Machine-learning estimates, not calculations

formula  space group  system  functional  migration barrier [eV]
4H-SiC  P63mc  vacancy-mediated tungsten diffusion on the silicon sublattice, q = +1  surrogate r2SCAN  5.36
GeO2  P42/mnm  B migration by the interstitial mechanism, rutile, charge -1  ML-estimated r2SCAN  1.54
wurtzite BeO  P63mc  vacancy-mediated strontium diffusion on the beryllium sublattice, q = -2  surrogate r2SCAN  2.45
fluorite-type CaF2  Fm-3m  arsenic hopping between interstitial positions, q = +3  ML-estimated r2SCAN  1.83
zinc-blende BN  F-43m  calcium hopping between interstitial positions, q = +2  ML-estimated r2SCAN  2.01
tetragonal ZrO2  P42/nmc  tungsten hopping between interstitial positions, q = +2  ML-predicted r2SCAN  2.16
bixbyite In2O3  Ia-3  tellurium hopping between interstitial positions, q = +4  ML-estimated r2SCAN  1.76
hexagonal La2O3  P-3m1  vacancy-mediated niobium diffusion on the lanthanum sublattice, q = -1  ML-predicted r2SCAN  2.39
tetragonal SnO  P4/nmm  arsenic hopping between interstitial positions, q = -1  ML-estimated r2SCAN  1.03
Ir  -  vacancy-mediated silver diffusion on the iridium sublattice  ML-estimated r2SCAN  2.48
AlAs  F-43m  P migration by the vacancy mechanism, zinc-blende, on As's site, paired with a vacancy of As, charge -2  surrogate r2SCAN  2.96
monoclinic HfO2  P21/c  indium hopping between interstitial positions, q = +1  ML-predicted r2SCAN  2.37
cuprite Cu2O  Pn-3m  hafnium hopping between interstitial positions, q = +2  ML-predicted HSE06  0.99
TiO2  I41/amd  Ge migration by the interstitial mechanism, anatase, charge +2  estimated r2SCAN  0.99